Estimates only: a machine-learned model predicted what each named method would give, and no value below is a calculation or measurement. Some random noise has been added.

This section concerns Hf-terminated orthorhombic perovskite-structured SrHfO3(101) covered first with C at a dose of 1.1e15 cm^-2 and then with Mo(110) (remark: not checked against measurements), whose relaxed work of adhesion in ML-r2SCAN is 0.8 J m⁻².
Result for Sc(0001) bonded to sinoite-structured Si2N2O(110) with N at 13.9 atoms per nm² in between (remark: not checked against measurements), ML-r2SCAN level, work of separation (relaxed, with the impurity staying on whichever surface gives the lower energy): 1.5 J m⁻².
With ML-r2SCAN+rVV10, the interfacial work of separation for the Ga(010)-on-rutile-structured MgF2(110) interface carrying Cl at 8.4 atoms per nm² (remark: this method failed a lab check: a work of adhesion's change between two substrates) is about 0.4 J m⁻².
Question: For Au(001) on MnP-structured IrSi(011) with S impurities at 6.8e14 cm⁻² between them (remark: this method has passed no lab check, and failed one on pairs that react), what is the relaxed adhesion energy (work per area to split the interface, minimized over which surface keeps the impurity) in ML-r2SCAN+rVV10? Answer: 0.8 J m⁻².
The ML-r2SCAN+rVV10 value of the relaxed work of separation for the Ru(0001)/X2 oxyorthosilicate-structured Y2SiO5(-111) junction incorporating 4.0 atoms of Cl per square nanometre (remark: this method failed a lab check: a work of adhesion's change between two substrates) is 1.0 J m⁻².
ML-r2SCAN interfacial work of separation (both surfaces relaxed, impurity retained by the one that binds it more strongly) for an interface holding 11.3 atoms of F per square nanometre between CuZn(110) and Co2Si-structured Ni2Si(210) (remark: not checked against measurements): 0.5 J m⁻².
With exchange and correlation described by ML-r2SCAN, the interfacial work of separation (both surfaces relaxed, impurity retained by the one that binds it more strongly) for Ba(110) deposited over H at 8.3 atoms per nm² on β-NaFeO2-structured MgSiN2(100) (remark: not checked against measurements) is 1.3 J m⁻².
The separation energy per unit area (after relaxation, impurity kept on the side that minimizes the energy) obtained with ML-r2SCAN for Zn(0001)/Ti-terminated 211 MAX-structured Ti2AlC(0001) with a sheet density of 5.3e14 Cl atoms per cm² between film and substrate (remark: not checked against measurements) is 0.2 J m⁻².
Note on the Au(111)/rhombohedral trifluoride-structured AlF3(11-20) interface after the addition of 3.6 atoms of S per square nanometre (remark: not checked against measurements): work of separation (relaxed, with the impurity staying on whichever surface gives the lower energy) with ML-r2SCAN is 0.0 J m⁻².
